Machine-learning estimates for real and hypothetical materials (not calculations).

Calculations on LuHf2ON3(112) [Cmcm, #63] with ML-r²SCAN yield an ionisation energy of 4.22 eV. Calculations on barium metasilicate(100) [P-1, #2] with ML-r2SCAN+rVV10 yield an ionisation energy of 5.67 eV. With ML-r2SCAN+rVV10, we obtain for a (112)-oriented surface of silver magnesium aluminum telluride (AgMgAlTe3) [P-4m2, #115] an ionisation energy of 5.50 eV. With ML-r²SCAN, we obtain for Mg2TiCu4SiTe8(011) [P-1, #2] an ionisation energy of 5.06 eV. Calculations on Cs5Co2TeO6(111) [P-1, #2] with ML-r²SCAN yield an ionisation energy of 2.03 eV. Calculations on a (210)-oriented surface of francium potassium zinc fluoride (Fr2KZn2F7) [I4/mmm, #139] with ML-r²SCAN yield an ionisation energy of 5.99 eV. Calculations on the (100) surface of AgBeGaSe3 [C2221] with ML-r2SCAN+rVV10 yield an ionisation energy of 5.99 eV. Calculations on Zr6Te3O22(110) [I41/acd, #142] with ML-r2SCAN+rVV10 yield an ionisation energy of 7.04 eV. With ML-r²SCAN, we obtain for chromium carbodiimide(0001) [R-3c, #167] an ionisation energy of 5.86 eV. Calculations on a (100)-oriented surface of potassium cadmium arsenide (KCdAs) [Pnma, #62] with ML-r²SCAN yield an ionisation energy of 1.99 eV. Calculations on a (100)-oriented surface of strontium hafnium oxide (Sr3HfO5) [P4/ncc, #130] with ML-r2SCAN+rVV10 yield an ionisation energy of 3.79 eV. Calculations on zinc phosphide(111) [Ia-3, #206] with ML-r2SCAN+rVV10 yield an ionisation energy of 4.62 eV. With ML-r²SCAN, we obtain for a (0001)-oriented surface of barium rhodium oxide (Ba3Rh2O9) [P63/mmc, #194] an ionisation energy of 5.05 eV. Calculations on Ra2P2S6(10-14) [R-3m, #166] with ML-r2SCAN+rVV10 yield an ionisation energy of 5.52 eV. Calculations on thallium tellurite(010) [Pnma, #62] with ML-r²SCAN yield an ionisation energy of 5.07 eV. With ML-r²SCAN, we obtain for TbSbO4(100) [C2/c, #15] (remark: 4f levels left out) an ionisation energy of 6.50 eV.